Estimated by a model fitted to DFT

We ran ML-predicted HSE06 on Ag on Hf's site next to N on O's site in HfO2 (space group Pca21) and found that its binding energy Eb (energy cost of separating the pair) for Ag_Hf′′ + N_O^••• ⇌ (Ag_Hf-N_O)^• is 3.16 eV.